Fe3WZr2(01-15) surface [R-3m] by ML-r2SCAN → WF 3.9 eV
ordered Sr0.25Ca0.75O [Cmmm] by ML-r2SCAN (remark: without LO-TO splitting) → maximum zone-center phonon frequency (no LO-TO splitting) 482 1/cm
melt-quenched amorphous Ge23Sb9Te59Se9 by ML-r2SCAN+rVV10 (remark: a learned potential made the glass) → formation energy relative to the pure elements 0.0 eV/atom
hexagonal Zr(10-11) contact on cubic CaS(100), fit 2 by ML-r2SCAN+rVV10 with HSE06 band edges (remark: this method failed a lab check) → n-SBH 0.3 eV
Pb2Te5Tl2Zr [P41] by ML-r2SCAN+rVV10 → conduction-band effective mass 0.5 m_e
Hg0.5Mg0.5S0.5Te0.5/InPSb (50% Sb) heterostructure, (001) orientation, at the in-plane lattice constant of GaSb by ML-HSE06 + SOC (remark: this method failed a lab check) → conduction band offset (InP0.5Sb0.5 relative to Hg0.5Mg0.5S0.5Te0.5) 0.0 eV
Zr6CoIr5 [P2/m] by ML-r2SCAN → E_form -0.8 eV/atom
CuZn(110) on MgF2(101) (rutile structure) by ML-r2SCAN+rVV10 (remark: this method failed a lab check) → work of separation 0.4 J/m2